Estimated by a model fitted to DFT

zinc-blende GaAs in F-43m, Y on the Ga sublattice and P occupying one Ga site on neighbouring sites
functional: ML-estimated HSE06
binding energy associated with P_Ga(+2) + Y_Ga(0) → P_Ga–Y_Ga(+2): 0.19 eV

bulk 2H-MoS2, C on Mo's site next to Ga on Mo's site
functional: surrogate HSE06
pair binding energy at total charge 0: 0.7 eV

α-SnO in P4/nmm, K in place of one Sn atom paired with P in place of one Sn atom
functional: ML-HSE06
binding energy (positive if they attract) (K_Sn(-1) + P_Sn(+1) → K_Sn–P_Sn(0)): 0.7 eV

β-Ga2O3, nearest-neighbor pair of lanthanum on the gallium site and a Ca_Ga substitution
functional: surrogate HSE06
binding energy (positive if they attract) (Ca_Ga(0) + La_Ga(0) → Ca_Ga–La_Ga(0)): 0.3 eV

monoclinic HfO2 in P21/c, substitutional Li on the Hf site with a single O vacancy as its nearest neighbour
functional: ML-HSE06
binding energy at E_F = mid-gap: 2.6 eV

cuprite (Cu2O), N on O's site next to Ta on Cu's site
functional: estimated HSE06
complex binding energy with E_F at mid-gap: 1.66 eV

alpha-Al2O3 in R-3c, B on Al's site next to interstitial K
functional: ML-HSE06
complex binding energy for total charge +1: 0.57 eV

cubic BN, nearest-neighbor pair of zinc at a boron site and lanthanum at a boron site
functional: ML-HSE06
binding energy (Fermi level at the conduction band's bottom): -0.06 eV

fluorite CaF2, nearest-neighbour configuration of Na at an interstitial site and Mn at a site normally held by Ca
functional: estimated HSE06
binding energy of the neutral pair: 3.01 eV

zinc-blende GaP in F-43m, empty P lattice site directly beside the S-on-P substitution
functional: ML-predicted HSE06
energy gain upon S_P(+1) + v_P(-1) → S_P–v_P(0): 0.59 eV

zinc-blende CdTe, nearest-neighbor pair of Zn at a Cd site and Ga replacing a Cd atom
functional: ML-estimated HSE06
binding energy (positive if they attract) (Ga_Cd(+1) + Zn_Cd(0) → Ga_Cd–Zn_Cd(+1)): 0.07 eV

ZB InP, As_In substitutional defect adjacent to a single Al atom replacing In
functional: estimated HSE06
binding energy associated with Al_In(0) + As_In(+2) → Al_In–As_In(+2): -0.02 eV

monoclinic ZrO2 in P21/c, substitutional S on the O sublattice next to Sr substituting for Zr
functional: ML-estimated HSE06
binding energy (positive if they attract) (S_O(0) + Sr_Zr(-2) → S_O–Sr_Zr(-2)): 0.43 eV

InGaZnO4 in P2/m, Fe at a Ga site paired with Re at a Zn site, an ordered alloy
functional: surrogate HSE06
neutral binding energy: 0.79 eV

rock-salt MgO, interstitial F next to interstitial H
functional: estimated HSE06
reaction energy gain for F_i(-1) + H_i(-1) → F_i–H_i(-2): -0.15 eV

cubic Y2O3, nearest-neighbor pair of lithium substituting for yttrium and copper at an yttrium site
functional: ML-HSE06
neutral binding energy: 1.53 eV

Hf0.5Zr0.5O2 in hafnia's polar orthorhombic form, with Hf and Zr in alternate (001) planes, Al on Hf's site next to W on Hf's site
functional: surrogate HSE06
binding energy for all-neutral constituents: 2.77 eV

wurtzite GaN, complex of Fe substituting for Ga and the Re-on-Ga substitution at nearest-neighbour separation
functional: ML-estimated HSE06
binding energy (positive if they attract) (Fe_Ga(0) + Re_Ga(+3) → Fe_Ga–Re_Ga(+3)): 0.03 eV

c-boron arsenide, defect pair of an I dopant on an As site and an interstitial vanadium atom
functional: surrogate HSE06
binding energy E_b for Fermi energy at mid-gap (energy cost of separating the pair): -0.07 eV

cubic In2O3, Mn_i defect and a single Y atom replacing In side by side
functional: ML-predicted HSE06
binding energy, neutral complex from neutral partners: 0.08 eV

rutile GeO2, nearest-neighbor pair of P substituting for Ge and Ga at a Ge site
functional: ML-estimated HSE06
binding energy (positive if they attract) (between neutral defects): 4.06 eV

wurtzite AlN, Mo at an Al site next to Sn replacing an Al atom
functional: ML-predicted HSE06
complex binding energy, Mo_Al(+3) + Sn_Al(+1) → Mo_Al–Sn_Al(+4): -1.71 eV

tetragonal SrTiO3 in I4/mcm, H at an interstitial site directly beside Si on the Sr sublattice
functional: ML-predicted HSE06
binding energy (positive if they attract) (Si_Sr(0) + H_i(+1) → Si_Sr–H_i(+1)): 0.8 eV

2H-WSe2 in P63/mmc, chlorine replacing a selenium atom paired with magnesium at a tungsten site
functional: estimated HSE06
reaction energy gain for Cl_Se(+1) + Mg_W(-3) → Cl_Se–Mg_W(-2): 2.03 eV

germanium, Cr interstitial as a nearest neighbour of a single Be interstitial
functional: ML-estimated HSE06
energy lowering upon pairing, Be_i(+1) + Cr_i(+1) → Be_i–Cr_i(+2): 0.83 eV

silicon, substitutional Au on the Si sublattice paired with a Co interstitial
functional: surrogate HSE06
neutral-state association energy: 1.45 eV

sphalerite ZnSe, Si-on-Zn substitution adjacent to a single Sb atom replacing Zn
functional: surrogate HSE06
association energy for Sb_Zn(+1) + Si_Zn(+2) → Sb_Zn–Si_Zn(+3): -0.52 eV

4H-SiC in P63mc, substitutional I on the Si site in the first coordination shell of the Ge_C substitutional defect
functional: ML-estimated HSE06
binding energy with pair and constituents neutral: 0.4 eV

bixbyite Sc2O3, first-neighbour pair formed by the Y-on-Sc substitution and W occupying one Sc site
functional: ML-estimated HSE06
pair binding energy at total charge +1: 0.17 eV

α-quartz SiO2 in P3221, one Be atom in place of a host Si atom and a single P atom replacing Si side by side
functional: surrogate HSE06
defect-pair binding energy for Be_Si(-1) + P_Si(+1) → Be_Si–P_Si(0): 1.54 eV

cubic diamond (C), complex of a C interstitial and a Cr atom at an interstitial site
functional: ML-HSE06
binding energy of the neutral pair: 5.87 eV

zinc-blende SiGe, complex of N at an interstitial site and B on the Ge sublattice at nearest-neighbour separation, an ordered alloy
functional: surrogate HSE06
energy lowering upon pairing, B_Ge(-1) + N_i(0) → B_Ge–N_i(-1): 0.58 eV